These calculated values have been blurred a little, so none is exact.

For a-Mg0.5Ti0.5O1.09N0.27 on GaN (remark: a learned potential made the glass), the hole barrier from GaN into Mg0.5Ti0.5O1.09N0.27 at the approximate r2SCAN with hybrid band edges level of theory is about 0.11 eV.
The predicted energy of segregation from the germanium interior to the interface for C_Ge at the GaAs/Ge(110) heterointerface (1.46×10¹⁴ atoms/cm²), using approximate DFT (r2SCAN), is about -0.24 eV.
For a hafnium atom occupying a gallium lattice site adjacent to an indium atom occupying a gallium lattice site in monoclinic Ga2O3, the approximate hybrid DFT (HSE06) complex binding energy (energy cost of separating the pair) for Fermi level at the conduction band minimum is -0.22 eV.
Here the segregation energy normalised per defect for the Ir Σ5(210) GB with Cl substituting for Ir at the expanded site is given by approximate r2SCAN (Ansatz, on a learned potential's structure, mesh ang: 32) as about -2.06 eV.
Here the complex binding energy (energy cost of separating the pair) for Fermi level at the conduction band minimum for C on N's site next to Y on Al's site in wurtzite AlN (P63mc) is given by approximate hybrid DFT (HSE06) as about -0.42 eV.
In the approximate hybrid DFT (HSE06) description of a fluorine atom occupying a sulfur lattice site adjacent to a fluorine atom occupying a sulfur lattice site in 2H-MoS2, the complex binding energy (energy cost of separating the pair) for F_S^{0} + F_S^{0} ⇌ (F_S-F_S)^{0} is about -0.13 eV.
Next is a boron atom occupying a silicon lattice site adjacent to a nitrogen atom occupying a carbon lattice site in 4H-SiC, where approximate hybrid DFT (HSE06) puts the complex binding energy (energy cost of separating the pair) for Fermi level at the valence band maximum at about 0.92 eV.
With the approximate DFT (r2SCAN) functional, the complex binding energy (energy cost of separating the pair) for Y_Ti^{0} + Y_Ti^{+} ⇌ (Y_Ti-Y_Ti)^{+} for an yttrium atom occupying a titanium lattice site adjacent to an yttrium atom occupying a titanium lattice site in anatase TiO2 (remark: the host may rearrange around Y_Ti–Y_Ti(+1); the host may rearrange around Y_Ti(+1)) works out to about 0.01 eV.
We consider a nitrogen atom occupying an oxygen lattice site adjacent to the lithium interstitial in alpha-quartz SiO2 (P3_221) (remark: the host may rearrange around N_O–Li_i(-2); some electrons of N_O–Li_i(-2) may be the host's own), for which the approximate hybrid DFT (HSE06) metastable (-/2-) CTL above the VBM is 6.59 eV.
For the E_seg relative to the bulk of substitutional Sb on Si site 2 (2 Ti and 2 Si neighbors) in layer 1 of the a-Ti0.50Si0.50/Si interface (sample 10), approximate r2SCAN (VASP, unrelaxed) yields about -1.57 eV.
With approximate HSE06 + SOC, the E_seg relative to the bulk for substitutional B on Si site 4 (1 Ti and 4 Si neighbors) in layer 2 of the a-Ti0.50Si0.50/Si interface (sample 15) is -0.57 eV.
This section concerns a carbon atom occupying an oxygen lattice site adjacent to a magnesium atom occupying a zirconium lattice site in monoclinic ZrO2 (remark: the host may rearrange around C_O–Mg_Zr(+6); C_O–Mg_Zr(+6) may not be converged), whose (6+/4+) CTL above the VBM in approximate hybrid DFT (HSE06) is about 0.39 eV.
For a beryllium atom occupying a boron lattice site adjacent to the hydrogen interstitial in zinc-blende BN, approximate hybrid DFT (HSE06) gives the complex binding energy (energy cost of separating the pair) for neutral pair from neutral constituents as about 5.80 eV.
Checked the approximate HSE06 + SOC E_seg relative to the bulk for B for Si in plane 3 (site 1, with 4 Si as neighbours) at a contact of amorphous Ti0.50Si0.50 on Si, sample 5 and got about -1.29 eV.
The approximate r2SCAN+rVV10 with HSE06 band edges electron barrier from HfSeS into ZrSe2 for ZrSe2 on HfSeS is about 0.1 eV.
Modelling the 2D heterostructure InOCl/BN (remark: this method failed a lab check: barrier for holes) with approximate r2SCAN+rVV10 with HSE06 band edges, one finds that the hole barrier from BN into InOCl is 1.96 eV.
The approximate DFT (r2SCAN) result for the Em (3D, upper bound) of iron diffusing interstitially in wurtzite ZnO (P6_3mc, 3+ charge state, unpaired electrons: 5) (remark: In r2SCAN a form with the displaced host atom further from the guest, or the host further rearranged, lies up to 0.3 eV below the lowest compact form) is about 1.27 eV.
